Task: estimate the ML-DFT-r2SCAN result for an isolated Ag solute atom in Pd (palladium).
Answer: enthalpy of solution from the pure element 0.0 eV

Task: estimate the ML-r2SCAN+rVV10 result for Sb$_{38}$Te$_{62}$ glass (remark: a learned potential made the glass).
Answer: formation energy per atom 0.0 eV per atom

Task: estimate the ML-r2SCAN+rVV10 result for amorphous C69Si17H6O8 at 2.606 g/cm³ (remark: a learned potential made the glass).
Answer: Young modulus 246 GPa

Q: What does ML-DFT-r2SCAN give for Cu$_{2}$O$_{5}$Se (C2/m)?
A: The average electron effective mass is 7 m_0.

Task: estimate the ML-r2SCAN+rVV10 result for a (0 0 1)-oriented surface of Br$_{2}$NbSe$_{2}$ (C2/m).
Answer: E$_{vac}$ − E$_{VBM}$ 5.5 eV

Task: estimate the ML-r2SCAN+rVV10 result for Ca$_{3}$OP$_{2}$ (Pbam).
Answer: average electron effective mass 0.7 m_0

Task: estimate the ML-r2SCAN+rVV10 result for amorphous Al78Ba22 oxide (remark: a learned potential made the glass).
Answer: dens. 3.7 g cm⁻³

Q: What does ML-DFT-r2SCAN give for the (100) surface of Be2SnSiP4 (I-4)?
A: The surface energy per unit area is 1.1 J/m^2.

Q: What does ML-r2SCAN+rVV10 give for Ge$_{28}$Sb$_{13}$Se$_{59}$ glass (remark: a learned potential made the glass)?
A: The formation energy per atom is -0.2 eV per atom.

Task: estimate the ML-DFT-r2SCAN result for AsHO$_{5}$Sn (P$\bar{1}$).
Answer: average electron effective mass 0.4 m_0

Q: What does ML-OFR2 give for Sr2CuZn7 (P-4m2)?
A: The predicted electronic band gap is 0.0 eV.

Task: estimate the ML-r2SCAN+rVV10 result for amorphous Zr31Zn30Ga23Hf16 oxide (remark: a learned potential made the glass).
Answer: formation energy per atom -2.8 eV per atom